Approximate values: calculated results with some random noise added.

Density functional theory with approximate dielectric-dependent hybrid + SOC puts the conduction-band edge of LaSc0.25In0.75O3 above that of LaIn0.75Lu0.25O3 for the LaLu0.25In0.75O3/LaIn0.75Sc0.25O3 interface grown on LaSc0.25In0.75O3(001) (remark: this method failed a lab check: barrier for electrons) at 0.2 eV.
Estimated conduction-band edge of Al0.1875Ga0.8125As above that of In0.3125Ga0.6875P for the Ga0.6875In0.3125P/Ga0.8125Al0.1875As interface grown on GaAs(001) (approximate HSE06 + SOC): -0.39 eV.
The approximate dielectric-dependent hybrid + SOC prediction for the conduction-band edge of YSc0.5Lu0.5O3 above that of KTaO3 of the KTaO3/YLu0.5Sc0.5O3 interface grown on KTaO3(001) (remark: this method failed a lab check: barrier for electrons) is 3.1 eV.
Evaluating the conduction-band edge of CdS0.5625Se0.375Te0.0625 above that of Hg0.3125Cd0.6875Se0.9375Te0.0625 for the Hg0.3125Cd0.6875Se0.9375Te0.0625/CdS0.5625Se0.375Te0.0625 interface grown on GaSb(001) with approximate HSE06 + SOC gives about 0.58 eV.
System: the MgSe0.5625S0.4375/Zn0.5Cd0.125Mg0.375Se interface grown on InP(001); functional: approximate HSE06 + SOC; conduction-band edge of Zn0.5Cd0.125Mg0.375Se above that of MgS0.4375Se0.5625: -0.4 eV.
[approximate HSE06 + SOC] The conduction-band edge of Al0.875Ga0.125As0.625Sb0.375 above that of In0.3125Ga0.6875P0.5625Sb0.4375 for the In0.3125Ga0.6875P0.5625Sb0.4375/Al0.875Ga0.125As0.625Sb0.375 interface grown on In0.4375Al0.5625As(001) is 0.43 eV.
The approximate HSE06 + SOC conduction-band edge of Al0.6875Ga0.3125N above that of In0.0625Al0.375Ga0.5625N for In0.0625Al0.375Ga0.5625N/Al0.6875Ga0.3125N on GaN(0001) is about 0.9 eV.
Within approximate HSE06 + SOC, the conduction-band edge of Si0.59375Ge0.34375Sn0.0625 above that of Ge for the Ge/Si0.59375Ge0.34375Sn0.0625 interface grown on Ge(001) comes to -0.15 eV.
Turning to the ZnSe0.5625S0.4375/GaSb0.0625P0.9375 interface grown on GaP0.9375Sb0.0625(110) (remark: this method failed a lab check: barrier for electrons), the approximate HSE06 + SOC conduction-band edge of GaP0.9375Sb0.0625 above that of ZnS0.4375Se0.5625 amounts to about 0.05 eV.
